The (10-11) facet of Be3GaSiSb4Au3 (space group P-31m, #162) was studied in ML-r2SCAN meta-GGA, where its work function equals 4.70 eV.
Within ML-r2SCAN+rVV10, amorphous niobium titanium tantalum zirconium oxide (Nb0.46Ti0.29Ta0.17Zr0.08O2.315) (remark: a learned potential made the glass) is found to have a formation energy of -3.06 eV/atom.
Within an ML model of a dielectric-dependent hybrid + spin-orbit coupling, the interface of PbZr0.5Hf0.5O3 with KTaO3, pseudomorphic on Ba0.5Pb0.5Hf0.75Sn0.25O3(001) (remark: this method failed a lab check) is found to have an electron barrier from the first layer into the second of -0.69 eV.
NaBa2IO6 (space group P2_1/c, #14) was studied in ML-r2SCAN meta-GGA, where its mean electron mass equals 0.61 m_e.
Within ML-HSE06 hybrid DFT, Ba3SrF8 (space group I4/mmm, #139) is found to have an electronic permittivity of 2.18.
Within ML-r2SCAN with HSE06's shift, amorphous hafnium lanthanum silicon zirconium oxide (Hf0.61La0.26Si0.07Zr0.06O1.87) (remark: a learned potential made the glass; this method failed a lab check) is found to have a predicted Tauc gap of 5.52 eV.
a BeTe(110) [F-43m]/Ga2O3(01-12) [R-3c] junction was studied in ML-r2SCAN+rVV10 with HSE06 band edges, where its valence offset (film less substrate) equals 3.90 eV.
Within ML-r2SCAN meta-GGA, ScIr2Ge10 (space group Fmmm, #69) is found to have a plasma frequency of 3.13 eV.
Within ML-HSE06 hybrid DFT, the (0001) facet of TlNdTe2 (space group R-3m, #166) (from the bulk band edges) (remark: 4f levels left out) is found to have an ionization energy of 3.61 eV.
Within ML-r2SCAN+rVV10, bilayer Zr3I2 (remark: this method failed a lab check) is found to have a work of separation of 0.333 J/m².
Bi2CuO4 (space group P4/ncc) was studied in ML-r2SCAN meta-GGA, where its mean electron mass equals 5.4 m_e.
K2PtS2(011) [Immm]/Zr3GeO8(101) [I-42m], coincidence cell 2 was studied in ML-r2SCAN+rVV10 (remark: this method failed a lab check), where its work of separation equals 1.02 J/m².